At the ML-DFT (r2SCAN) level, intermetallic TiHfSn (Cmcm, No. 63) shows an electrical resistivity at 300 K of 50 micro-ohm cm. According to ML-DFT (r2SCAN), the (11-20) surface of sodium niobium telluride (NaNb2Te4) (P3m1, No. 156) has a WF of 4.49 eV. At the ML-r2SCAN+rVV10 with HSE06 band edges level, the hexagonal tungsten diselenide (0001)/rhombohedral KErTe2(10-14) heterointerface (remark: 4f levels left out) shows a VBO (WSe2 relative to KErTe2) of -0.47 eV. According to ML-DFT (r2SCAN), intermetallic UPd2Al3 (P6/mmm, No. 191) has an estimated VBM–CBM gap of 0.00 eV. According to ML-DFT (r2SCAN), Hf4Ge2CN (P-3m1) has a shear modulus μ of 101 GPa. At the ML-r2SCAN+rVV10 level, K4Rb2Ge4PdCl24 (P-1, No. 2) shows an average electron effective mass of 11.3 mₑ. According to ML-hybrid DFT (HSE06), the (010) surface of strontium yttrium iron oxide (Sr2YFeO6) (P21/c, No. 14) (from the bulk band edges) has an ionization energy of 6.96 eV. According to ML-DFT (r2SCAN), a dilute Zr solute in Ir (Fm-3m) has a solution energy E_sol (elemental solute reference) of -2.32 eV.